At the ML-r2SCAN+rVV10 level, rhombohedral V3AgS8 in R3m, No. 160 shows a formation enthalpy with spin-orbit coupling of -0.7 eV atom⁻¹.
According to ML-r2SCAN+rVV10, against HSE06's band edges, Pt on P's site in RbPSeS2 in Immm has a depth ΔE of the deepest defect level from the closer of Ec and Ev of 1.1 eV.